None of the values below was calculated or measured; each is a machine-learned estimate of what the named method would yield. Some random noise has been added.

Estimated r2SCAN+rVV10 | a layer of Mo(110) on a substrate of N-ended Ta2N(11-21) (ε-Fe2N structure) with 0.19 ML of C sandwiched between them (remark: this method has passed no lab check, and failed one on pairs that react) | work of separation after relaxation | 3.7 J/m²
Result for a single Co interstitial adjacent to one Ru atom in place of a host Si atom in Si (Fd-3m) (remark: all defects neutral), estimated HSE06 level, defect-defect binding energy: 1.5 eV.
For a system consisting of one N atom in an interstitial position and interstitial Hf side by side in germanium, the estimated HSE06 pair dissociation energy (energy needed to split the neutral pair into isolated neutral defects) is 2.8 eV.
Within the estimated HSE06 approximation, the defect-pair binding energy (all species neutral, positive for attraction) for one Ge atom in place of a host Si atom as a nearest neighbour of the Ag-on-Si substitution in hafnon, HfSiO4 takes the value 0.1 eV.
The estimated r2SCAN result for the interface segregation energy (referenced to the dopant inside the semiconductor, negative if the best interface site attracts it) of Sn occupying one Si site at the buried interface of Mn5Ge3 (Mn5Si3 type)-covered SiGe(110) (remark: an idealized interface) is about 0.1 eV.
In the estimated r2SCAN+rVV10 description of Au(111) on Mo-ended MoB2(0001) (rhombohedral MoB2 structure) with 1.1e15 B atoms per square centimetre between them (remark: this method has passed no lab check, and failed one on pairs that react), the impurity-modified work of separation is 2.9 J/m2.
The interstitial-to-cluster binding energy obtained with estimated HSE06 for a dopant-vacancy complex of composition In4V in Si (Fd-3m) after capturing a single Hf interstitial (remark: all defects neutral) is 1.1 eV.
Question: For the H interstitial trapped by a dopant-vacancy complex of composition B3V in silicon, what is the neutral-interstitial binding energy in estimated HSE06? Answer: 3.2 eV.
This section concerns a vacancy decorated with one N on adjacent substitutional sites in Si after capturing an extra Zn atom between lattice sites (remark: all defects neutral), whose interstitial-to-cluster binding energy in estimated HSE06 is 4.7 eV.
Modelling SiGe, ordered as zinc blende (the real alloy is random) containing one Al atom in place of a host Ge atom and one Zr atom in an interstitial position as nearest neighbours with estimated HSE06, one finds that the neutral-state binding energy is 1.1 eV.
This section concerns the Si_W substitutional defect adjacent to the Mn adatom in monolayer WSe2, whose pairing energy (isolated neutral defects minus neutral pair, positive if bound) in estimated HSE06 is 4.3 eV.
Based on estimated HSE06, the neutral-pair binding energy (positive when the pair is more stable than its separate neutral parts) for Na occupying one Ge site immediately neighbouring Na at a site normally held by Ge in Ge is estimated at 2.41 eV.
With estimated HSE06, the neutral-pair binding energy for Au substituting for Si and substitutional Na on the Si site on neighbouring sites in Si (Fd-3m) is 1.8 eV.
